orthorhombic titanium rhodium arsenide (TiRhAs) in #62; ML-DFT-r2SCAN; resistivity at 300 K 81 μΩ cm
cubic intermetallic Ce2AgSn in #216; ML-DFT-r2SCAN; resistivity at 300 K 93 μΩ cm
CoMgZn2 in Fm-3m; ML-DFT-r2SCAN; resistivity at 300 K 11.3 μΩ cm
tetragonal yttrium gold arsenide (YAu2As2) in #139; ML-DFT-r2SCAN; resistivity at 300 K 52 μΩ cm